Formula & Method & Remark & Barrier height for electrons going from the first layer to the second layer [eV] \\
\hline
BaZr0.25Ge0.75O3/PbHf0.25Ti0.75O3 on SrTiO3(001) & an ML model of a dielectric-dependent hybrid+SOC & this method failed a lab check & -0.43 \\
β-Al1.25In0.25Ga0.5O3/β-Lu2O3 heterojunction, coherently strained to (010)-oriented β-In0.25Ga1.75O3 & an ML model of a dielectric-dependent hybrid+SOC & this method failed a lab check & 1.07 \\